Rough figures, taken from calculations and perturbed at random

α-quartz germania, oxygen divacancy (VO–VO) / approximate hybrid DFT (HSE06) (remark: v_O–v_O(+4) may not be converged; v_O–v_O(+2) may not be converged) / charge-state transition level (4+/2+) referenced to the VBM: 2.45 eV
ferroelectric orthorhombic hafnia, Ta–N complex (TaHf–NO) / approximate hybrid DFT (HSE06) (remark: some electrons of N_O–Ta_Hf(-6) may be the host's own; N_O–Ta_Hf(-6) may not be converged; some electrons of N_O–Ta_Hf(-8) may be the host's own; N_O–Ta_Hf(-8) may not be converged) / charge-state transition level (6-/8-) referenced to the VBM: 5.84 eV
α-aluminum oxide, Zn–Hf complex (ZnAl–HfAl) / approximate hybrid DFT (HSE06) / charge-state transition level (0/-) referenced to the VBM: 7.46 eV
HfZrO4 (Pc), Ga on Hf's site next to Ga on Hf's site, an ordered alloy / approximate hybrid DFT (HSE06) (remark: the host may rearrange around Ga_Hf–Ga_Hf(0)) / charge-state transition level (0/2-) referenced to the VBM: 1.61 eV
A-type lanthana, Sr–Al complex (SrLa–AlLa) / approximate hybrid DFT (HSE06) / charge-state transition level (0/-) referenced to the VBM: 0.89 eV
zinc-blende Si0.5Ge0.5, vacancy–P complex (VSi–PGe), ordered alloy phase / approximate hybrid DFT (HSE06) / charge-state transition level (+/0) referenced to the VBM: 0 eV
wurtzite zinc(II) oxide (P63mc, #186), vacancy–Cl complex (VZn–ClO) / approximate hybrid DFT (HSE06) / charge-state transition level (+/0) referenced to the VBM: 0.48 eV
β-silicon nitride, vacancy–C complex (VN–CSi) / approximate hybrid DFT (HSE06) (remark: C_Si–v_N can rearrange into a lower defect) / charge-state transition level (3+/+) referenced to the VBM: 0.18 eV
diamond (carbon), C–Al complex (C(i)–Al(C)) / approximate hybrid DFT (HSE06) / charge-state transition level (0/-) referenced to the VBM: 2.34 eV
cubic indium(III) phosphide (F-43m, #216), substitutional O impurity at the P site (OP) / approximate hybrid DFT (HSE06) (remark: at or just beyond a band edge in HSE06) / charge-state transition level (0/-) referenced to the VBM: 1.19 eV
zinc-blende ZnS (F-43m), Cl on S's site next to interstitial H / approximate hybrid DFT (HSE06) (remark: Cl_S–H_i(+2) is lower with its parts further apart) / charge-state transition level (2+/0) referenced to the VBM: 1.91 eV
zirconium orthosilicate (ZrSiO4) (I41/amd, #141), P–N complex (PSi–NO) / approximate hybrid DFT (HSE06) / charge-state transition level (0/2-) referenced to the VBM: 6.41 eV
rhombohedral perovskite LAO, vacancy–Hf complex (VLa–HfAl) / approximate hybrid DFT (HSE06) (remark: the host may rearrange around Hf_Al–v_La(0)) / charge-state transition level (0/-) referenced to the VBM: 0.93 eV
4H-silicon carbide, C–Al complex (CSi–AlSi) / approximate hybrid DFT (HSE06) / charge-state transition level (0/-) referenced to the VBM: 0.83 eV
bixbyite yttria, yttrium–oxygen divacancy (VY–VO) / approximate hybrid DFT (HSE06) / charge-state transition level (2-/3-) referenced to the VBM: 5.26 eV
h-boron nitride (P63/mmc, #194), substitutional C impurity at the N site (CN) / approximate hybrid DFT (HSE06) / charge-state transition level (0/-) referenced to the VBM: 2.64 eV